Output of a DFT surrogate for known or invented materials (not simulated directly):

| Crystal | Symmetry | Case | Functional | Remark | Result |
|---|---|---|---|---|---|
| C11H16Br2CuAs4 | P-1 | - | ML-r2SCAN+rVV10 | - | G-modulus 5.6 GPa |
| BaAcInO4 | P2_1/c | - | ML-DFT-r2SCAN | - | low-frequency dielectric constant 24.5 |
| Pd2PbS4 | Imma | - | ML-DFT-HSE06 | - | predicted bandgap 0.00 eV |
| K8Sb2Se | P3m1 | Si dopant on a Se site | ML-r2SCAN with HSE06 band edges | further charges may be stable | (0/−) charge transition level above the VBM 1.04 eV |
| Ag2CdGeSe2S2 | Pmn2_1 | - | ML-DFT-r2SCAN | - | E_f -0.40 eV atom⁻¹ |
| La3Cu2Zn | Cmmm | - | ML-DFT-r2SCAN | - | predicted bandgap 0.00 eV |
| Ta (tantalum) | Im-3m | dilute-limit Cu incorporation | ML-DFT-r2SCAN | - | enthalpy of solution from the pure element 0.69 eV |
| Co(0001) deposited on Mg2SiO4(100) | - | - | ML-r2SCAN+rVV10 with HSE06 band edges | - | Schottky barrier to the conduction band 3.48 eV |
| GaN(10-10)/Ni2Si interface | - | - | ML-DFT-r2SCAN | - | γ_int 1.81 J/m² |
| Rb2NpZn12Rh2Se9S9 | P-1 | Rb on Rh's site, in the growth that favours it most | ML-r2SCAN with HSE06 band edges | further charges may be stable | defect formation energy with EF halfway between the VBM and CBM 2.80 eV |
| Sb19Te25S56 glass | - | - | an ML model of a learned potential | - | ρ_mass 4.20 g/cm^3 |
| amorphous Zn32Sn23Si23Ga22 oxide | - | - | ML-r2SCAN+rVV10 | a learned potential made the glass | elastic modulus (E) 97 GPa |
| Sr0.5Pb0.5Sn0.75Ti0.25O3/SrHf0.75Sn0.25O3, pseudomorphic on PrScO3(001) | - | - | an ML model of a dielectric-dependent hybrid with spin–orbit coupling | this method failed a lab check | VBO (Sr0.5Pb0.5Sn0.75Ti0.25O3 relative to SrHf0.75Sn0.25O3) 1.18 eV |
| GaAsSb (93.75% Sb)/In0.25Ga0.75As0.875Sb0.125, pseudomorphic on InP(001) | - | - | ML-HSE06 with spin–orbit coupling | this method failed a lab check | VBO (GaAs0.0625Sb0.9375 relative to In0.25Ga0.75As0.875Sb0.125) 0.61 eV |
| film of a-AlErO3 on GaN | - | - | ML-r2SCAN with hybrid band edges | a learned potential made the glass; this method failed a lab check; 4f levels left out | electron barrier height 1.93 eV |
| Fe42Sb55Te3 glass | - | - | ML-r2SCAN+rVV10 | a learned potential made the glass | formation energy 0.23 eV atom⁻¹ |
| KAu4In2 | I4/mcm | - | ML-DFT-r2SCAN | - | bulk modulus K 69 GPa |
| Ag with Mg in solid solution (400 K) | - | - | ML-DFT-r2SCAN | - | grain-boundary segregation free energy ΔG_seg -0.16 eV |
| C13H9ClO2 | C2/c | - | ML-r2SCAN+rVV10 | - | predicted bandgap 2.79 eV |
| SrCuGe2S2O12 | P-1 | - | ML-DFT-r2SCAN | without LO-TO splitting | ω_max(Γ) 1151 cm^-1 |
| S19H16Sb2 | P-1 | - | ML-r2SCAN+rVV10 | - | me* 2.20 m₀ |
| LaAs2 (lanthanum diarsenide) | Pnnm | (001) face | ML-DFT-r2SCAN | - | surface energy per unit area 0.72 J/m² |
| DyCo2SnB2 | Cmmm | (010) surface | ML-DFT-r2SCAN | - | E_vac − EF 4.31 eV |
| amorphous As oxynitride with 24% N | - | - | ML-DFT-r2SCAN | a learned potential made the glass | predicted electronic gap counting tail states 2.47 eV |
| MgBeTi2V2O8 | C222_1 | - | ML-r2SCANh | - | high-frequency dielectric constant 5.21 |
| SrMoO4 (strontium molybdate) | I4_1/a | N dopant on an O site | ML-r2SCAN with HSE06 band edges | further charges may be stable | (0/−) charge transition level above the VBM 2.44 eV |
| Rb3Bi2Br6F3 | P-3m1 | - | ML-r2SCAN+rVV10 | - | E_f -1.83 eV atom⁻¹ |
| (La2O3)0.709(WO3)0.291 glass | - | - | ML-r2SCAN with HSE06's shift | a learned potential made the glass; this method failed a lab check | predicted Tauc optical gap 4.38 eV |
| Hf2AlGe (110) surface | Amm2 | - | ML-DFT-r2SCAN | - | E_vac − EF 4.42 eV |
| WO3(001) (P4/nmm)/Ga2O3(01-12) (R-3c) heterostructure, coincidence cell 2 | - | - | ML-r2SCAN+rVV10 with HSE06 band edges | - | VBO (WO3 relative to Ga2O3) -0.54 eV |
| 76.5ZrO2·23.5Al2O3 glass | - | - | ML-DFT-r2SCAN | a learned potential made the glass | static dielectric constant 18.2 |
| Ba3Ca6Bi6B2As2 | P-3m1 | (10-12) surface, from the bulk band edges | ML-DFT-HSE06 | - | ionisation energy 3.55 eV |